Estimated by a model fitted to DFT

Within ML-estimated r²SCAN, interstitial hafnium (Hfᵢ) diffusion in cubic Ge [Fd-3m, no. 227] (diamond-cubic, 1+ charge state) is found to have a migration barrier of 1.82 eV.
The Te_O–B_Hf pair in zircon-type HfSiO₄ was studied in surrogate HSE06, where its binding energy (positive if they attract) (B_Hf(0) + Te_O(+3) → B_Hf–Te_O(+3)) equals 4.7 eV.
Ca on In's site next to Re on In's site in bixbyite In2O3 [Ia-3] was studied in surrogate HSE06, where its binding energy (positive if they attract) (Ca_In(-1) + Re_In(+3) → Ca_In–Re_In(+2)) equals 1.33 eV.
Ru migration by the interstitial mechanism in C [Fd-3m] (diamond-cubic, charge +2) was studied in estimated HSE06, where its migration barrier equals 3.68 eV.